ML-r²SCAN gives the ruthenium osmium carbide RuOsC₄ in P6̄m2 an enthalpy of formation of 0.24 eV atom⁻¹. ML-r²SCAN+rVV10 gives Ca₃LiNa₃Cs₅As₅ in P1̄ a lattice contribution to the thermal conductivity at 300 K (directional average, single isotope per element, r2SCAN + BTE) of 0.61 W m-1 K-1.